{"formula": "magnesium aluminum oxide MgAl4O7", "sg": "Pmn21", "xc": "ML-HSE06", "optical permittivity ε_opt": 2.40}